These calculated values have been blurred a little, so none is exact

Calculations on the Hf_Y-Ge_Y associate in cubic Y₂O₃ (Ia-3, no. 206) with approximate hybrid DFT (HSE06) yield a pairing energy (Ge_Y¹⁺ + Hf_Y¹⁺ ⇌ (Ge_Y–Hf_Y)²⁺, > 0 is attractive) of 0.11 eV.
Calculations on Ge on Si's site next to interstitial O in α-quartz SiO2 (P3221) with approximate hybrid DFT (HSE06) yield a pairing energy (Ge_Si⁰ + Oᵢ¹⁺ ⇌ (Ge_Si–Oᵢ)¹⁺, > 0 is attractive) of 0.2 eV.
Calculations on the Mg_Si-C_Si associate in beta-Si₃N₄ with approximate hybrid DFT (HSE06) yield a pairing energy (C_Si⁰ + Mg_Si⁰ ⇌ (C_Si–Mg_Si)⁰, > 0 is attractive) of 2.84 eV.
With approximate hybrid DFT (HSE06), we obtain for the Hᵢ-O_N associate in sinoite (Si₂N₂O) (remark: the host may rearrange around O_N–H_i(-2); some electrons of O_N(-3) may be the host's own) a pairing energy (EF at the CBM, > 0 is attractive) of -0.62 eV.
Calculations on the V_O-Sc_Zr associate in monoclinic ZrO₂ (P2₁/c, no. 14) with approximate hybrid DFT (HSE06) yield a pairing energy (Sc_Zr¹⁻ + V_O⁰ ⇌ (Sc_Zr–V_O)¹⁻, > 0 is attractive) of -0.18 eV.
With approximate hybrid DFT (HSE06), we obtain for Li on Al's site next to Li on Al's site in wurtzite AlN (P63mc) (remark: Li_Al–Li_Al can rearrange into a lower defect) a pairing energy (Li_Al¹⁻ + Li_Al¹⁻ ⇌ (Li_Al–Li_Al)²⁻, > 0 is attractive) of -0.02 eV.
With approximate hybrid DFT (HSE06), we obtain for the Na_Mg-Na_Mg associate in periclase (MgO) a pairing energy (neutral defects, > 0 is attractive) of 0.72 eV.
With approximate hybrid DFT (HSE06), we obtain for the Mg_Hf-Ba_Hf associate in m-HfO₂ (remark: the host may rearrange around Ba_Hf–Mg_Hf(-2); the host may rearrange around Ba_Hf(0)) a pairing energy (Ba_Hf⁰ + Mg_Hf²⁻ ⇌ (Ba_Hf–Mg_Hf)²⁻, > 0 is attractive) of 1.71 eV.
With approximate hybrid DFT (HSE06), we obtain for the Hᵢ-Fᵢ associate in CaF₂ (Fm-3m, no. 225) a pairing energy (neutral defects, > 0 is attractive) of 5.9 eV.
With approximate hybrid DFT (HSE06), we obtain for Zr on Ga's site next to Zr on Ga's site in beta-Ga2O3 (C2/m) a pairing energy (neutral defects, > 0 is attractive) of -0.26 eV.
With approximate hybrid DFT (HSE06), we obtain for the Sc_Hf-Al_Hf associate in HfZrO₄ (Pc, no. 7) (ordered alloy) a pairing energy (Al_Hf¹⁻ + Sc_Hf¹⁻ ⇌ (Al_Hf–Sc_Hf)²⁻, > 0 is attractive) of 0.05 eV.
With approximate hybrid DFT (HSE06), we obtain for the V_B-V_As associate in cubic BAs (remark: v_As–v_B can rearrange into a lower defect; v_As(+1) can rearrange into a lower defect) a pairing energy (V_As¹⁺ + V_B¹⁻ ⇌ (V_As–V_B)⁰, > 0 is attractive) of 2.14 eV.
Calculations on the Re_Mo-C_S associate in molybdenite (MoS₂) (P6₃/mmc, no. 194) with approximate hybrid DFT (HSE06) (remark: the donor level of Re_Mo is probably too deep) yield a pairing energy (C_S⁰ + Re_Mo¹⁺ ⇌ (C_S–Re_Mo)¹⁺, > 0 is attractive) of 0.33 eV.
With approximate hybrid DFT (HSE06), we obtain for As on Si's site next to N on Si's site in diamond cubic Si (Fd-3m) a pairing energy (EF at the VBM, > 0 is attractive) of 0.62 eV.
With approximate hybrid DFT (HSE06), we obtain for the V_Ge-Sn_Ge associate in diamond-cubic Ge a pairing energy (Sn_Ge⁰ + V_Ge²⁻ ⇌ (Sn_Ge–V_Ge)²⁻, > 0 is attractive) of 0.65 eV.
With approximate hybrid DFT (HSE06), we obtain for the Sn_C-S_C associate in cubic diamond (C) (remark: S_C–Sn_C(-2) has rearranged away from the named sites; the host may rearrange around S_C–Sn_C(-2); S_C–Sn_C(-2) may not be converged) a pairing energy (EF at the CBM, > 0 is attractive) of 1.91 eV.